# ML estimates

Li2GdIO6 (R-3), (10-11) surface by ML-r²SCAN -> r2SCAN-calculated hydrogen adsorption energy ΔE_H -0.7 eV
trigonal Cu₃Hf (P31m) by ML-r²SCAN -> estimated electronic band gap 0.0 eV
PbTiO3/KTa0.5Nb0.5O3 on LSAT(001) by an ML model of a dielectric-dependent hybrid + spin-orbit coupling (remark: this method failed a lab check) -> barrier height for holes going from PbTiO₃ to KTa₀.₅Nb₀.₅O₃ 1.4 eV
monoclinic Mg₂LaO₄ (Cm), (010) surface plane by ML-r²SCAN -> E_vac − E_VBM 4.5 eV
Rb2U(PO4)2 (P-3) by ML-r²SCAN+U -> heat of formation -2.9 eV per atom
anti-CdI2-structured Ta₂C(011̄2)–Cu(001) interface by ML-r²SCAN+rVV10 (remark: this method failed a lab check) -> work of separation 3.5 J/m2
amorphous Si88Ba12 oxynitride with 57% N by ML-r²SCAN with HSE06's shift (remark: a learned potential made the glass; this method failed a lab check) -> estimated Eg (Tauc) 4.8 eV
amorphous Ge28In67Te5 by ML-r²SCAN+rVV10 (remark: a learned potential made the glass) -> E-modulus 44 GPa
Y₂Au contact on ZnO(0001̄) by ML-r²SCAN -> interfacial energy per unit area (γ_int) -6.0 J/m2
triclinic In₂PO₄ (P1̄) by ML-PBEsol+U -> ε_inf 5.2
Sn₀.₇₄Al₀.₁₅Hf₀.₀₇W₀.₀₄O₁.₉₆₅ glass by ML-r²SCAN with HSE06's shift (remark: a learned potential made the glass; this method failed a lab check) -> estimated Eg (Tauc) 2.9 eV
interface of In₀.₁₈₇₅Al₀.₇₅Ga₀.₀₆₂₅Sb with HgMgS (6.25% Hg), strained to InP (110) by ML-HSE06 + spin-orbit coupling (remark: this method failed a lab check) -> barrier height for holes going from In₀.₁₈₇₅Al₀.₇₅Ga₀.₀₆₂₅Sb to Hg₀.₀₆₂₅Mg₀.₉₃₇₅S 2.5 eV
tetragonal Ni₄Co (I4/m), (121) surface plane by ML-r²SCAN -> E_surf 2.2 J/m2
Au(111) on SrMoO4(001) (scheelite structure) by ML-r²SCAN+rVV10 (remark: this method failed a lab check) -> work of separation 0.5 J/m2
tetragonal Ba₃OTe₂ (P4/nmm) by ML-r²SCAN+rVV10 -> modulus of rigidity 16 GPa
cubic TaZr₂ (Fd3̄m), (100) surface plane by ML-r²SCAN -> E_surf 1.8 J/m2
tetragonal Al₂MgSiN₄ (I4̄2m), point defect B_Si by ML-HSE (remark: further charges may be stable) -> acceptor ionization energy (0/-) 1.5 eV
RuO2 on H-terminated diamond(110) by ML-r²SCAN with HSE06 band edges (remark: this method failed a lab check) -> Schottky barrier Φn 4.9 eV
rhombohedral Sn₂Li₅ (R3̄m), point defect V_Sn⁰, Sn-rich regime by ML-r²SCAN -> defect formation enthalpy ΔHf 1.9 eV
RbK2Mn2F7 (I4/mmm) by ML-r²SCAN+U -> heat of formation -3.0 eV per atom
C6H6HoBrO2 (P-1) by ML-r²SCAN+rVV10 (remark: 4f levels left out) -> estimated electronic band gap 3.8 eV
cubic W (Pm3̄n), molybdenum dissolved at low concentration by ML-r²SCAN -> heat of solution ΔH_sol from the pure element 0.0 eV
orthorhombic GaHg₂LiS₄ (Pna2₁) by ML-r²SCAN -> compression modulus 50 GPa
R3̄m Sb(0001) on P3̄m1 Er₂O₂Se(0001), lattice match 2 by ML-r²SCAN+rVV10 (remark: this method failed a lab check) -> work of separation 0.4 J/m2